Sc2S3 [C2/c]
functional: ML-r2SCAN+rVV10 shifted to the HSE06 gap
onset of direct absorption at 10 per μm: 2.97 eV

Y6Ce2SbTe3 [Fmmm]
functional: ML-r2SCAN+rVV10
mean interband ε2 from 800 to 2500 nm: 25.4

Cu3Si2GeH18C21N12 [C2]
functional: ML-r2SCAN+rVV10
estimated least direct gap slope with log volume: 0.16 eV

MgHf11 [Cmmm]
functional: ML-r2SCAN
interband ε2 (0.75 eV): 57

Sc6La2Ru [P-6m2]
functional: ML-r2SCAN
states at Fermi level: 1.09 per eV per atom

ScRhAl [P6_3/mmc]
functional: ML-r2SCAN
colour CIELAB (L*): 77.4

Cu2PdPt8 [C2/m]
functional: ML-r2SCAN
rms Fermi velocity: 2.56 ×10⁵ m/s

FrAgSO4 [P31c]
functional: ML-r2SCAN with spin–orbit coupling
valence spin splitting: 0.24 meV

RbGe3Pt8Pb3 [F-43m]
functional: ML-r2SCAN
interband ε2 (1.5 eV): 25.8

Ca3Y8MgTiMn3O24 [Pmna], at a temperature of 300 K
functional: ML-r2SCAN+U
four phonon percent of heat carrying phonons scattering: 7.1

MgSc2Ga2O7 [P6_3mc]
functional: ML-r2SCAN
r2SCAN gap without the coupling: 3.67 eV

V2Sb [Pnma]
functional: ML-r2SCAN
mean phonon frequency: 184 cm-1

Ti24Zn9Si3Ge [P1]
functional: ML-r2SCAN
volume: 15.9 Å³ per atom

CsAlGeO4 [I-4]
functional: ML-r2SCAN
reflectance below the gap: 0.0537

Ca2MgMoO6 [P2_1/c]
functional: ML-r2SCAN
r2SCAN gap without the coupling: 2.87 eV

C8H7NCa3 [Pc]
functional: ML-HSE06
estimated band gap with spin-orbit coupling: 3.31 eV

half-Heusler HfRhBi, at a temperature of 300 K
functional: ML-r2SCAN
lattice thermal conductivity in 100 nm grains: 7.5 W/(m K)

La7Mg3Zn12Pt9 [P-4]
functional: ML-r2SCAN
interband ε2 (1.25 eV): 30.2

K2MgAlF7 [Imma]
functional: ML-r2SCAN
hydrostatic bulk modulus: 62 GPa

MgCa3Ge2 [Pmc2_1], point defect N_Ge, at the chemical potential limit most favorable to the defect
functional: ML-r2SCAN with HSE06 band edges
remark: further charges may be stable
formation energy with Fermi level at valence band top (charge -1): 2.33 eV

LaGaSe2 [Pm]
functional: ML-r2SCAN
distance to the next conduction band: 0.92 eV

ReI3 [R-3]
functional: ML-r2SCAN+rVV10 and r2SCAN
hole polaron mass: 4.2 m_e

C15H11FP2O3Cl [P-1]
functional: ML-r2SCAN+rVV10 shifted to the HSE06 gap
refractive index at long wavelengths: 1.76

ScPd12Sb3 [P4/mmm]
functional: ML-r2SCAN
reflectance (550 nm): 61.7 %

Nb4Rh5Zn [P4/mmm]
functional: ML-r2SCAN
elastic constant (C11): 363 GPa

ZnSb [Pnma]
functional: ML-r2SCAN
interband ε2 (0.5 eV): 8.7

MgMn11Cd6O28 [C2/m], at a temperature of 300 K
functional: ML-r2SCAN+U
tunnelling percent of conductivity: 5.6

Cu2Ag2As2F7 [Cm]
functional: ML-r2SCAN+rVV10
density: 5.14 g/cm³

ordered BeSe0.5S0.5 [P-4m2]
functional: ML-r2SCAN+rVV10
electron mass (along c): 0.45 m_e

Sr8Fe16Si7Ge8C [P-6m2]
functional: ML-r2SCAN
daylight through a 10 nm film: 31.0 %

K2Te2 [P-62m]
functional: ML-r2SCAN+rVV10 and r2SCAN
largest shear thickness coupling k2: 0.1 %

RbRh(CO3)2 [C2/c]
functional: ML-r2SCAN shifted to the HSE06 gap
birefringence at long wavelengths: 0.225